ML-r2SCAN+rVV10 gives C11H16Cl2CdN4 (P-1) a valence-band hole effective mass of 7 m0. ML-r2SCAN+rVV10 gives Na₂NpGa₂Ge₂Te₅ (C2/m, no. 12) a valence-band hole effective mass of 0.5 m0. ML-r2SCAN gives HfBi₃(PO₄)₆ (R3, no. 146) a valence-band hole effective mass of 7 m0. ML-r2SCAN+rVV10 predicts that BaGeCl₄ (P2/c, no. 13) has a valence-band hole effective mass of 2.6 m0. ML-r2SCAN+rVV10 gives C₁₆H₁₅NO₃Se (P1̄, no. 2) a valence-band hole effective mass of 8 m0. ML-r2SCAN, averaged at 300 K, over all directions gives BaS₉ (C2, no. 5) a direction-averaged hole mass of 2.1 m0. ML-r2SCAN gives LiSbS₂ (R3̄, no. 148) a valence-band hole effective mass of 1.0 m0. ML-r2SCAN predicts that La₃InO₆ (P222, no. 16) has a valence-band hole effective mass of 5 m0. ML-r2SCAN gives AgAu₂F₈ (P2₁/c, no. 14) a valence-band hole effective mass of 10 m0. ML-r2SCAN+U+rVV10 gives Na₄FeBr₆F (P3̄, no. 147) a valence-band hole effective mass of 5 m0. ML-r2SCAN+rVV10 predicts that SiGeTe₂O₁₀ (P1, no. 1) has a valence-band hole effective mass of 5 m0. ML-r2SCAN predicts that MgSc₂TiZn₃N₆ (P1̄, no. 2) has a valence-band hole effective mass of 0.9 m0. ML-r2SCAN predicts that Nb₃Ni₄Bi₂As₂ (I4̄2m, no. 121) has a valence-band hole effective mass of 1.4 m0. ML-r2SCAN gives KLiH₂Cl₄ (I422, no. 97) a valence-band hole effective mass of 2.7 m0. ML-r2SCAN+rVV10 gives Sr₇Ir₄O₁₅ (R32, no. 155) a valence-band hole effective mass of 4 m0. ML-r2SCAN+rVV10 gives Tc₂SCl₉F₃ (Cc, no. 9) a valence-band hole effective mass of 23 m0. ML-r2SCAN predicts that FrAc₂SbTe₂ (P3̄m1, no. 164) has a valence-band hole effective mass of 0.8 m0. ML-r2SCAN predicts that RbZnPb₃F₉ (P6̄c2, no. 188) has a valence-band hole effective mass of 7 m0. ML-r2SCAN+U gives Ca2MoWO6 (P-1) a valence-band hole effective mass of 4 m0. ML-r2SCAN+rVV10 gives TlBiCuCl₆ (C2, no. 5) a valence-band hole effective mass of 4 m0. ML-r2SCAN predicts that K₃Rb₃AlGa₁₀Ru (Pc, no. 7) has a valence-band hole effective mass of 1.0 m0. ML-r2SCAN predicts that K₂NiTiO₄ (Pca2₁, no. 29) has a valence-band hole effective mass of 11 m0. ML-r2SCAN predicts that TlYCr2O8 (P-3) has a valence-band hole effective mass of 5 m0. ML-r2SCAN gives ZnMg₃Si₄O₁₂ (C2, no. 5) a valence-band hole effective mass of 7 m0.